compound & symmetry & case & functional & remark & result \\
\hline
BaS2 & C2/c & N_S defect & ML-r2SCAN+rVV10 with HSE06 band edges & further charges may be stable & transition level above valence band (0/-1) 1.94 eV \\
BaGaMg5 & C2/m & - & ML-r²SCAN & - & bulk modulus 32.8 GPa \\
K3(SeO4)F & I4/mcm & - & ML-r²SCAN & - & shear modulus 18.5 GPa \\
amorphous Nd0.9Ga0.1O0.91N0.39/GaN & - & - & ML-r2SCAN with hybrid band edges & a learned potential made the glass; this method failed a lab check; 4f levels left out & electron barrier 0.65 eV \\
a-SrO–Al2O3–La2O3–SiO2 (44.6 mol% SrO, 19.6 mol% Al2O3, 15.5 mol% La2O3, 20.3 mol% SiO2) & - & - & ML-r²SCAN & a learned potential made the glass & formation energy -3.30 eV/atom \\
amorphous Si0.9Al0.1O1.95 on monolayer WS2 & - & - & ML-r2SCAN with hybrid band edges & a learned potential made the glass; this method failed a lab check & electron barrier 2.71 eV \\
ZrSe2 (0001)/Ag2MoO4 (111) heterostructure & - & - & ML-r2SCAN+rVV10 with HSE06 band edges & - & valence offset (film less substrate) 0.22 eV \\
SrVO3 on top of diamond (111) & - & - & ML-r²SCAN & - & interface energy 2.41 J/m² \\
Ac2AgCsF8 & P2/m & Vac_Ag defect, in the growth that favours it most & ML-r2SCAN with HSE06 band edges & further charges may be stable & formation energy with Fermi level in mid gap -0.62 eV \\
LiO4VZn & Cmcm & - & ML-r2SCAN+U & without LO-TO splitting & top optical phonon 907 cm-1 \\
MnNi5Zn4 & P4/mmm & - & ML-r²SCAN & - & estimated band gap 0.00 eV \\
SrSmCrRuO6 & P2/c & (10-1) surface, from the bulk band edges & ML-r²SCAN & 4f levels left out & ionization energy 4.48 eV \\